# A fitted model's guesses for materials that may not exist (not first-principles results)

Task: estimate the ML-r²SCAN+rVV10 result for C17H15BrO4 (P-1, #2).
Answer: effective mass of electrons 8.7 mₑ

Task: estimate the ML-DFT-HSE06 result for the Cl_O defect in K6Ho(BO3)3 (P1, #1) (remark: further charges may be stable; 4f levels left out).
Answer: trap level E_t − E_v (+/0) 4.04 eV

Task: estimate the ML-r²SCAN+rVV10 result for amorphous Al69Y13Sb11W7 oxide (remark: a learned potential made the glass).
Answer: density 4.36 g cm⁻³

Task: estimate the ML-r²SCAN+rVV10 result for Te15H22O (P21, #4).
Answer: effective mass of electrons 0.89 mₑ

Task: estimate the ML-r²SCAN with HSE06 band edges result for the Ti_Ge defect in ordered Mg0.5Cd0.5GeF4 (C2, #5) (remark: further charges may be stable).
Answer: trap level E_t − E_v (0/−) 4.36 eV

Q: What does ML-r²SCAN+rVV10 give for K3TlReHgCl10 (Pmn21, #31)?
A: The valence-band hole effective mass is 5.1 mₑ.

Q: What does ML-DFT-PBEsol give for Y7AsS5 (I41/amd, #141)?
A: The ΔE_f is -1.92 eV/atom.

Task: estimate the ML-r²SCAN+rVV10 with HSE06 band edges result for P21/c XeF4(100) on R-3m RbHoO2(0001) (remark: 4f levels left out).
Answer: valence band offset ΔE_v (positive if lower in RbHoO2) -2.83 eV